Estimates, from a fitted model

For each compound: ML-estimated band gap energy [eV]; ML-estimated formation enthalpy [eV/atom]; ML-estimated melting temperature [K]
TaCu2LiSe4 | 2.4 -0.74 1100
BiAgCs2H6 | 1.6 -0.11 600
FeLuBa2S5 | 1.1 -1.89 1600
Cl4Li2Pd | 1.9 -1.53 680
Tl2SrSiSe4 | 1.9 -0.94 1100
As0.6P1.4S3 (P2_1/c) | 2.7 -0.27 600
Cl4I2Rb2Se | 1.9 -1.09 700
BiVS2O8 | 2.3 -1.65 970
Ca3Ga2P4 | 1.6 -1.01 1600
VLi2Cl0.45I2.55O11 | 2.7 -1.00 680
Sr3Se3O10 | 4.7 -2.08 1200
Sn2KCl5 | 3.9 -1.40 560
Rb4PdBa3I12 | 2.1 -1.61 790
BaS0.6Se2.4Zr | 1.4 -1.94 1700
MoSrH2O5 (P-1) | 4.1 -2.07 1000
SnHgAg2Te3S | 0.65 -0.19 870
Cs4HgSe3.6S0.4HO0.5 | 1.8 -0.98 740
LiSc0.8In0.2Te2 | 1.1 -1.23 1300
KSmSiS4 | 3.4 -1.66 1300
CaBa2Si2O7 | 6.6 -3.41 1900
Mg0.44Zn0.56CO3 | 6.1 -1.98 1200
Cu2Bi0.1Ga0.9AlSe4 | 2.0 -0.66 1300
MnPS2.92Se0.08 (C2/m) | 2.9 -0.69 1100
Y4PdGe4O12 | 3.3 -2.78 1700
CrCd8Ge2BiS15 | 1.9 -0.64 1200
Ga8AlK3S15 (P2_1/c) | 3.5 -1.14 1100
AlAg5Se4 | 1.3 -0.36 1100
YRb3As2 | 1.1 -0.82 1200
Li4Ni2As4Pd3O18 | 2.4 -1.51 1200
MgCeGeSe4 | 1.8 -1.32 1400
Al1.69Ag0.31Se2.01 | 2.5 -0.86 1200
MnK2H2F5S | 4.4 -2.31 720